Estimates for ideal, clean interfaces

Crystal; Method; Remark; Result
MgSc2S4 (100) grown on RbBr (100); ML-predicted r2SCAN+rVV10; -; work of interfacial separation 0.3 J m⁻²
Al (100) grown on KNdS2 (0001); ML-predicted r2SCAN+rVV10; this method failed a lab check: work of separation; work of interfacial separation 0.27 J m⁻²
Ti3B4 (001) grown on Nb2B3 (010); ML-predicted r2SCAN+rVV10; -; work of interfacial separation 6.12 J m⁻²
YPt3 (111) grown on SmRh (110); ML-predicted r2SCAN+rVV10; -; work of interfacial separation 3.15 J m⁻²
cubic GeTe (100) grown on Cu2ZnGeTe4 (001); ML-predicted r2SCAN+rVV10; -; work of interfacial separation 0.77 J m⁻²
YbHg (110) grown on Rb2PbCl6 (110); ML-predicted r2SCAN+rVV10; this method failed a lab check: work of separation; work of interfacial separation 2.62 J m⁻²
Pmn21 WTe2(001) on Fm-3m ThSe(100); ML-predicted r2SCAN+rVV10; -; work of interfacial separation 0.71 J m⁻²
NbRh3 (110) grown on Pt (100); ML-predicted r2SCAN+rVV10; -; work of interfacial separation 5.49 J m⁻²
AuSn4 (001) grown on BaCu2O2 (100); ML-predicted r2SCAN+rVV10; this method failed a lab check: work of separation; work of interfacial separation 0.82 J m⁻²
InS (100) grown on AgLaOS (102); ML-predicted r2SCAN+rVV10; -; work of interfacial separation 0.85 J m⁻²
ZrSi (010) grown on Cs2PtCl6 (100); ML-predicted r2SCAN+rVV10; this method failed a lab check: work of separation; work of interfacial separation 0.25 J m⁻²
C2/m Al2O3(100) on C2/m Ca3V2O8(201); ML-predicted r2SCAN+rVV10; -; work of interfacial separation 0.75 J m⁻²
Zr2Ni (110) grown on bcc W (110); ML-predicted r2SCAN+rVV10; -; work of interfacial separation 4.65 J m⁻²
CdO (100) grown on RbH (100); ML-predicted r2SCAN+rVV10; -; work of interfacial separation 0.49 J m⁻²
ZrSi (010) grown on PtGe2 (110); ML-predicted r2SCAN+rVV10; -; work of interfacial separation 1.91 J m⁻²
InGaAs2 (100) [zincblende (110)] grown on CdSnP2 (101); ML-predicted r2SCAN+rVV10; -; work of interfacial separation 0.96 J m⁻²
Pt2Si3 (10-10) grown on Sc5Ge3 (10-10); ML-predicted r2SCAN+rVV10; -; work of interfacial separation 3.03 J m⁻²
CuGaS2 (110) grown on cubic LaAlO3 (110); ML-predicted r2SCAN+rVV10; -; work of interfacial separation 1.33 J m⁻²
TiN (100) grown on Ir3Si4 (100); ML-predicted r2SCAN+rVV10; -; work of interfacial separation 2.09 J m⁻²
Fm-3m Ni(110) on Pnma PtGe(001); ML-predicted r2SCAN+rVV10; -; work of interfacial separation 3.39 J m⁻²
Co2AlSi2 (01-11) grown on CuS2 (100); ML-predicted r2SCAN+rVV10; -; work of interfacial separation 1.53 J m⁻²
TaB2 (10-12) grown on KPrS2 (10-14); ML-predicted r2SCAN+rVV10; this method failed a lab check: work of separation; work of interfacial separation 1.35 J m⁻²
ZrSiO4 (100) grown on CsPbCl3 (100); ML-predicted r2SCAN+rVV10; -; work of interfacial separation 0.89 J m⁻²
CaMg2As2 (10-11) grown on Ag2BaS2 (10-11); ML-predicted r2SCAN+rVV10; -; work of interfacial separation 1.17 J m⁻²
Pnma Cr3C(010) on Pm-3m MgAg(111); ML-predicted r2SCAN+rVV10; -; work of interfacial separation 3.17 J m⁻²
Fm-3m Pd(100) on Pbcm PbO(100); ML-predicted r2SCAN+rVV10; this method failed a lab check: work of separation; work of interfacial separation 1.36 J m⁻²
P-3m1 Co2AlSi2(01-11) on I-42m Cu2CdSnTe4(101); ML-predicted r2SCAN+rVV10; this method failed a lab check: work of separation; work of interfacial separation 1.34 J m⁻²
W(110) on Si-ended RuSi(111) (caesium chloride structure); ML-predicted r2SCAN+rVV10; this method has passed no lab check, and failed one on pairs that react; work of separation (WoS) 4.38 J m⁻²
Zr3Al3C5 (0001) grown on LuS (100); ML-predicted r2SCAN+rVV10; -; work of interfacial separation 1.72 J m⁻²
TiRu (110) grown on AuSn4 (001); ML-predicted r2SCAN+rVV10; -; work of interfacial separation 2.84 J m⁻²
Zr2Se (100) grown on ZrS3 (001); ML-predicted r2SCAN+rVV10; this method failed a lab check: work of separation; work of interfacial separation 1.12 J m⁻²
Ag2F (10-10) grown on GeS (001); ML-predicted r2SCAN+rVV10; this method failed a lab check: work of separation; work of interfacial separation 0.7 J m⁻²